Room-temperature ML-estimated Vickers hardness of NbTaZrVMoC5: 31 gigapascals